Learned estimates of DFT results for known or invented materials (not simulated directly).

ML-r²SCAN+rVV10 run on monoclinic MoO2 (10-1) deposited on CuTe (001) (remark: this method failed a lab check) finished: interfacial work of separation = 0.29 J/m^2
ML-DFT-r2SCAN run on Zn5Mg6Sr3 (Pmmn), (021) facet finished: work function Φ = 3.09 eV
ML-DFT-r2SCAN run on Hg6Cd (Fd-3m), (100) surface finished: work function Φ = 4.15 eV
ML-DFT-r2SCAN run on Au4Ca3P2 (C2/m) finished: bulk modulus B = 75 GPa
ML-r²SCAN with HSE06 band edges run on AgGaO2 (P63/mmc), interstitial O (remark: further charges may be stable) finished: charge-state transition level (0/-) referenced to the VBM = 1.83 eV
ML-DFT-r2SCAN run on AgCoY4 (P2_1/m) finished: plasma frequency = 1.68 eV
ML-HSE06 with spin–orbit coupling run on In0.3125Al0.25Ga0.4375As0.25P0.75/Al0.9375Ga0.0625As0.75Sb0.25 on GaAs0.875P0.125(001) (remark: this method failed a lab check) finished: conduction-band offset (second layer minus the first layer) = -0.28 eV
ML-DFT-r2SCAN run on Nb6Tm3Sb4S8 (P-62m), (11-20) facet finished: work function Φ = 4.12 eV
ML-r²SCAN+rVV10 run on melt-quenched amorphous Si–N–H (74 at.% Si, 9 at.% N and 17 at.% H, 2.023 g/cm3) (remark: a learned potential made the glass) finished: E_form = 0.09 eV/atom
ML-r²SCAN+rVV10 with HSE06 band edges run on In (101)/LaTaO4 (100) stack, fit 3 (remark: this method failed a lab check) finished: electron Schottky barrier = 0.84 eV
ML-r²SCAN+rVV10 run on TaRb2OCl5 (I4mm) finished: electron band mass = 1.68 mₑ
ML-r²SCAN+U run on CuMnC2O6 (R-3c) finished: average linear thermal expansion coefficient at 300 K = 11.1 ppm/°C
ML-DFT-r2SCAN run on NbGd3O7 (P-1), at 300 kelvin finished: isotopically pure lattice thermal conductivity = 2.24 W/(m K)
ML-RPBE run on Al2Zn3Ba (C2), (110) facet finished: DFT (RPBE) adsorption energy for N* = -0.48 eV
ML-r²SCAN+rVV10, without spin-orbit coupling, averaged at 300 K, over all directions run on GaSi3HSe5 (P-1) finished: mean hole effective mass mh* = 1.44 mₑ
ML-DFT-r2SCAN run on SiO2/HfO2 (amorphous, oxide dipole layer with Be/Ge = 75/25) (remark: a learned potential made the glass; this method failed a lab check; the HfO2 is largely crystalline) finished: Vth shift = 0.133 V
ML-DFT-HSE06 run on SnCaO3 (R-3), substitutional Fe impurity at the Ca site (Fe_Ca) (remark: further charges may be stable) finished: charge-state transition level (0/-) referenced to the VBM = 4.79 eV
ML-r²SCAN+D3 run on melt-quenched amorphous Se60Si17Te23 (remark: a learned potential made the glass) finished: E_form = -0.15 eV/atom
ML-DFT-r2SCAN run on amorphous Cu58Si35Ti7 oxide (remark: a learned potential made the glass) finished: low-frequency dielectric constant = 8.9
ML-DFT-r2SCAN run on PdGe (P63/mmc), (21-30) surface finished: work function Φ = 4.63 eV
ML-r²SCAN+rVV10 run on melt-quenched amorphous P19S24Sb57 (remark: a learned potential made the glass) finished: elastic modulus (E) = 29.4 GPa
ML-DFT-r2SCAN run on TaHf4C4 (P-1) finished: intrinsic resistivity at 300 K = 25.4 uOhm cm
ML-DFT-HSE06 run on melt-quenched amorphous Ge51Sb6Se43 (remark: a learned potential made the glass) finished: predicted E_gap (excl. tail states) = 1.62 eV
ML-DFT-r2SCAN run on SiO2/HfO2 (amorphous, oxide dipole layer with Pt/Sn = 75/25) (remark: a learned potential made the glass; this method failed a lab check; the HfO2 is largely crystalline) finished: Vth shift = -0.311 V